Rb₂S(110) [Fm-3m] covered by LaGaO₃(001) [Pnma]; ML-r2SCAN+rVV10; closest atomic contact across the interface: 2.62 angstrom
MgI₂(0001) [P-3m1] covered by LaSn₃(110) [Pm-3m]; ML-r2SCAN+rVV10; closest atomic contact across the interface: 3.58 angstrom
CaCO₃(0001) [R-3c] covered by La₂O₃(0001) [P-3m1]; ML-r2SCAN+rVV10; closest atomic contact across the interface: 2.21 angstrom
Ni₃C(10-14) [R-3c] covered by Xe(111) [Fm-3m]; ML-r2SCAN+rVV10; closest atomic contact across the interface: 2.87 angstrom
InTe(100) [Fm-3m] covered by BiCuS₂(001) [Pnma]; ML-r2SCAN+rVV10; closest atomic contact across the interface: 2.62 angstrom
Bi₄Ge₃O₁₂(100) [I-43d] covered by NaBr(100) [Fm-3m]; ML-r2SCAN+rVV10; closest atomic contact across the interface: 2.21 angstrom
Fm-3m Ag(100) on P-62m CaP(10-10); ML-r2SCAN+rVV10; closest atomic contact across the interface: 2.56 angstrom
Zn₂V₂O₇(110) [C2/m] covered by Na(110) [Im-3m]; ML-r2SCAN+rVV10; closest atomic contact across the interface: 2.24 angstrom